A fitted model's guesses for real and hypothetical materials (not first-principles results):

TiInCoS3 (P21/m), In vacancy (V_In) by ML-r2SCAN with HSE06 band edges (remark: further charges may be stable) -> acceptor ionization energy (0/−1) 0.11 eV
CsRbP3 (Fmmm), C on P's site by ML-r2SCAN+rVV10 with HSE06 band edges (remark: further charges may be stable) -> acceptor ionization energy (0/−1) 1.01 eV
Pb2SeZrO6 (C2), substitutional Al impurity at the Zr site (Al_Zr) by ML-HSE06 (remark: further charges may be stable) -> acceptor ionization energy (0/−1) 0.49 eV
CaCdGe2P4 (I-4), P vacancy (V_P) by ML-r2SCAN with HSE06 band edges (remark: further charges may be stable) -> acceptor ionization energy (0/−1) 0.70 eV
ZnSiAsP (Cc), substitutional Ni impurity at the Zn site (Ni_Zn) by ML-r2SCAN with HSE06 band edges (remark: further charges may be stable) -> acceptor ionization energy (0/−1) 0.98 eV
MoSeS (P-3m1), Zr on Mo's site by ML-r2SCAN+rVV10 with HSE06 band edges (remark: further charges may be stable) -> acceptor ionization energy (0/−1) 0.16 eV
K3Rb3Zn3Si6Sn4 (P21/m), Sn on Rb's site by ML-DD-RSH-CAM (remark: further charges may be stable) -> acceptor ionization energy (0/−1) 0.67 eV
C3H5AgOS2 (P21/c), K on S's site by ML-DD-RSH-CAM (remark: further charges may be stable) -> acceptor ionization energy (0/−1) 2.82 eV
ordered GaSb0.125As0.875 (F-43m), substitutional Te impurity at the Sb site (Te_Sb) by ML-HSE06 (remark: further charges may be stable) -> acceptor ionization energy (0/−1) 1.33 eV
BiCuW2O8 (P-1), N on O's site by ML-DD-RSH-CAM (remark: further charges may be stable) -> acceptor ionization energy (0/−1) 1.54 eV
Bi9Ag8B9Se18 (C2/c), Ag vacancy (V_Ag) by ML-r2SCAN with HSE06 band edges (remark: further charges may be stable) -> acceptor ionization energy (0/−1) 0.06 eV
GaAlTm3PrS9 (P-1), S vacancy (V_S) by ML-HSE06 (remark: further charges may be stable; 4f levels left out) -> acceptor ionization energy (0/−1) 2.96 eV